Surrogate-model predictions

* Ta2C (01-11)/LiO (11-20) junction: estimated r2SCAN+rVV10 (remark: this method failed a lab check: work of separation) work per unit area to separate the interface into two free surfaces 4.1 J m-2